formula & space group & system & method & remark & ionisation energy [eV] \\
\hline
BaLaBeO3F & C2/m & (001) surface, from the bulk band edges & ML-DFT-r2SCAN & - & 4.33 \\
ordered CaTe0.5Se0.5(2 1 3) slab & I-42d & from the bulk band edges & ML-DFT-HSE06 & - & 5.79 \\
MgHfN2 & I41/amd & (100) surface, from the bulk band edges & ML-DFT-r2SCAN & - & 4.25 \\
BaTe(3 2 1) slab & Pm-3m & from the bulk band edges & ML-DFT-HSE06 & - & 4.13 \\
LiBO2(0 1 0) slab & Pna21 & from the bulk band edges & ML-DFT-r2SCAN & - & 7.32 \\
PF5(1 0 0) slab & I4/m & from the bulk band edges & ML-r2SCAN+rVV10 & - & 10.59 \\
double perovskite Pr2MgIrO6(1 1 -2) slab & - & from the bulk band edges & ML-DFT-HSE06 & 4f levels left out & 5.55 \\
Ba2H2S & P-3m1 & (0001) surface, from the bulk band edges & ML-r2SCAN+rVV10 & - & 4.48 \\